Machine-learning estimates, not calculations

{"formula": "4H-SiC", "sg": "P63mc", "case": "one Ta atom in place of a host Si atom directly beside one Be atom in place of a host Si atom", "xc": "ML-HSE06", "binding energy, neutral complex from neutral partners [eV]": 2.78}
{"formula": "silicon", "case": "extra, interstitial Ni atom beside P at a Si site", "xc": "surrogate HSE06", "binding energy of the pair in charge state +1 [eV]": -0.08}